Task: estimate the ML-r²SCAN+rVV10 with HSE06 band edges result for Im-3m Fe(100) on I4/mmm Ca4P2O(001), fit 2 (remark: this method failed a lab check).
Answer: barrier height Φ_Bn 0.13 eV